All results below come from a machine-learned surrogate that estimates what the named method would give; none is a calculation or measurement. Some random noise has been added.

Within the ML-predicted r2SCAN approximation, the segregation energy per atom (most stable interface position minus a position inside the semiconductor) for interstitial Ta at the interface that Si(001) forms with Na (remark: an idealized interface) takes the value -1.18 eV.
For Be occupying one Si site at the interface of V3Sn on Si(110) (remark: an idealized interface), the best-site segregation energy (interface minus semiconductor interior) expected from ML-predicted r2SCAN is -1.5 eV.
Using ML-predicted r2SCAN, we find that the best-site segregation energy (interface minus semiconductor interior) for the NiGe (MnP type)/Ge(001) heterointerface hosting the Cu interstitial (remark: an idealized interface) is about -1.5 eV.
For a system consisting of the PtSn4/Si(110) heterointerface hosting the vanadium interstitial (remark: an idealized interface), the ML-predicted r2SCAN segregation energy (final minus initial energy as the dopant leaves the semiconductor interior for the best interface site) is -0.9 eV.
With the ML-predicted r2SCAN functional, the interface segregation energy (lowest-energy interface site minus semiconductor bulk site) for C at an interstitial site at an interface site in the Rh/Ge(110) stack (remark: an idealized interface) works out to -2.0 eV.
